Ca3Ag4Sn2 [#12] / ML-r2SCAN meta-GGA / predicted bandgap 0.00 eV
Ni5PdSe2 [#139] / ML-r2SCAN meta-GGA / predicted bandgap 0.00 eV
Pd4AuHg3 [#123] / ML-r2SCAN meta-GGA / predicted bandgap 0.00 eV
MgPd6Ca2 [#1] / ML-r2SCAN meta-GGA / predicted bandgap 0.00 eV
BaCa2Mg2 [#127] / ML-r2SCAN meta-GGA / predicted bandgap 0.00 eV
La2MgCu4Ge3 [#115] / ML-r2SCAN meta-GGA / predicted bandgap 0.00 eV
La4Co3Hg5Ir3Pt5 [#156] / ML-r2SCAN meta-GGA / predicted bandgap 0.00 eV
In8GaRh6Au7 [#59] / ML-r2SCAN meta-GGA / predicted bandgap 0.00 eV
VZnCu8Au10 [Cm] / ML-r2SCAN meta-GGA / predicted bandgap 0.00 eV
Sr3Ge3P3RuN4 [#148] / ML-r2SCAN meta-GGA / predicted bandgap 0.04 eV
Hf3Ni12Si [#123] / ML-r2SCAN meta-GGA / predicted bandgap 0.00 eV
Li4SrY15Pd4O32 [#5] / ML-r2SCAN+U / predicted bandgap 0.68 eV